Surrogate-model predictions

Task: estimate the ML-estimated r2SCAN+rVV10 result for CuZn(110) in contact with SiO2(110) (rutile type) (remark: this method failed a lab check: a work of adhesion's change between two substrates).
Answer: work of separation 0.64 J/m²

Q: What does ML-estimated r2SCAN+rVV10 give for a RbCl(100) (Fm-3m)/La2O3(0001) (P-3m1) stack?
A: The work of separation is 0.36 J/m².